# Surrogate-model predictions for possibly hypothetical materials

Crystal & Symmetry & Theory & Optical constant n at 589 nm \\
\hline
PbF2 & P63/mmc & ML-r²SCAN shifted to the HSE06 gap & 1.93 \\
RbK2P & Fm-3m & ML-r²SCAN+rVV10 shifted to the HSE06 gap & 3.03 \\
NaCoH4 & Cmcm & ML-r²SCAN shifted to the HSE06 gap & 2.25 \\
K3NaMo2O8 & C2/c & ML-r²SCAN shifted to the HSE06 gap & 1.80 \\
NaAg(BF4)2 & P-3m1 & ML-r²SCAN shifted to the HSE06 gap & 1.37 \\
C4F10CaP2O5 & P-1 & ML-r²SCAN+rVV10 shifted to the HSE06 gap & 1.49 \\
CH6Cl8O5 & P21/m & ML-r²SCAN+rVV10 shifted to the HSE06 gap & 1.72 \\
Sr2CoBr6 & P63mc & ML-r²SCAN+U shifted to the HSE06 gap & 1.85 \\
BaSiN2 & I-42d & ML-r²SCAN shifted to the HSE06 gap & 2.27 \\
C3H5Cl7O5 & P21 & ML-r²SCAN+rVV10 shifted to the HSE06 gap & 1.65 \\
BaPtCl6 & C2/m & ML-r²SCAN+rVV10 shifted to the HSE06 gap & 2.10 \\
Sm2Ge2O7 & C2/m & ML-r²SCAN shifted to the HSE06 gap & 1.81 \\
sulphohalite (Na6(SO4)2ClF) & - & ML-r²SCAN shifted to the HSE06 gap & 1.51 \\
Ba3Tb4O9 & R32 & ML-r²SCAN shifted to the HSE06 gap & 1.97 \\
Sr2Zr2Si3O12 & P213 & ML-r²SCAN shifted to the HSE06 gap & 1.75 \\
Fe5CrO12 & C2/m & ML-r²SCAN+U+rVV10 shifted to the HSE06 gap & 3.00 \\
InPO2S2 & C2 & ML-r²SCAN shifted to the HSE06 gap & 2.09 \\
CaSi2Ag2O6 & P42/mmc & ML-r²SCAN shifted to the HSE06 gap & 1.82 \\
TeH6C4Br3N2Cl & P-1 & ML-r²SCAN+rVV10 shifted to the HSE06 gap & 2.14 \\
NaCoCrF6 & P-31c & ML-r²SCAN+U+rVV10 shifted to the HSE06 gap & 1.50 \\
Co2Fe3Ta(AsO4)6 & P1 & ML-r²SCAN+U shifted to the HSE06 gap & 1.92 \\
Ga(CN2)Cl & Fdd2 & ML-r²SCAN shifted to the HSE06 gap & 1.83 \\
Be2Cd5Ge3S10 & Imm2 & an ML model of an independent-particle absorption spectrum (r²SCAN+rVV10, shifted to HSE06's gap) & 2.94 \\
CaLaMnTaO6 & Pc & ML-r²SCAN shifted to the HSE06 gap & 2.11 \\
Sr2SiSe4 & P21/m & ML-r²SCAN+rVV10 shifted to the HSE06 gap & 2.42 \\
Cs2InMoF6 & P-1 & ML-r²SCAN+U shifted to the HSE06 gap & 1.75 \\
Na2Pt(OH)6 & P-3 & ML-r²SCAN+rVV10 shifted to the HSE06 gap & 1.80 \\
Pr2CaO4 & Cmce & ML-r²SCAN+U shifted to the HSE06 gap & 2.02 \\
Mg(OH)Br & P63mc & ML-r²SCAN shifted to the HSE06 gap & 1.76 \\
Li2CaTiCdO5 & P1 & ML-r²SCAN shifted to the HSE06 gap & 2.02 \\
TeOF & C2/m & ML-r²SCAN+rVV10 shifted to the HSE06 gap & 2.27 \\
RbZrCl6 & P-1 & ML-r²SCAN+rVV10 shifted to the HSE06 gap & 1.86 \\